Approximate values: calculated results with some random noise added.

If approximate DFT-r2SCAN is used for substitutional Pb on Ge or Si sites at the Ge/Si0.25Ge0.75(001) interface (1.59×10¹⁴ atoms/cm²) (remark: the alloy is an ordered stand-in), the resulting change in band lineup (Ge minus Si0.25Ge0.75) is 0.01 eV.
The predicted conduction band offset ΔE_c (positive if lower in Na0.5Ag0.5NbO3) for Na0.5Ag0.5NbO3/LaGa0.5In0.5O3 on KTa0.25Nb0.75O3(001) (remark: this method failed a lab check: barrier for electrons), using approximate dielectric-dependent hybrid + SOC, is about 2.19 eV.
The value we adopt for the approximate DFT-HSE06 pair binding energy for Fermi level in the middle of the gap (energy cost of separating the pair) of Zn_Ga–Zn_Ga in zinc-blende GaAs (F-43m) is about -0.48 eV.
Note on substitutional Bi on the As site at the In0.5Al0.5As/In0.5Ga0.5As(001) interface (1.44×10¹⁴ atoms/cm²): relative energy (As site in bulk-like In0.5Al0.5As vs. main interface site) with approximate DFT-r2SCAN is 0.17 eV.
System: Ga for Si in plane 3 (site 3, with 4 Si as neighbours) at a contact of amorphous Ni0.50Si0.50 on Si, sample 4; functional: approximate HSE06 (VASP, unrelaxed, k points: 4); change in electron Schottky barrier height: 0.60 eV.
Going by approximate DFT-HSE06, the pair binding energy for Fermi level at the valence band maximum (energy cost of separating the pair) for Al on Si's site next to interstitial O in 4H-SiC (P63mc) should be about 1.5 eV.
The table lists the approximate DFT-r2SCAN dopant segregation energy (interface minus Si bulk) for the bromine interstitial defect at the interface formed by GaP on the (001) face of silicon (0.84×10¹⁴ atoms/cm²) as about 0.28 eV.
The approximate DFT-HSE06 functional places the metastable E_c − ε(3-/4-) for Sr_Hf–Si_Hf in monoclinic HfO2 (remark: some electrons of Si_Hf–Sr_Hf(-4) may be the host's own) at 0.24 eV.
Next is crystalline W3ZrC4 on amorphous ZrO2 with 7 O/nm² between them (remark: a learned potential made the glass; doubtful), where approximate r²SCAN with HSE06 band edges puts the hole Schottky barrier at 3.67 eV.
Approximate DFT-HSE06 | Va_Si–F_O in hafnon (HfSiO4) (remark: the host may rearrange around F_O–v_Si(0); F_O–v_Si can rearrange into a lower defect) | metastable ε(0/-) − E_v | about 3.08 eV
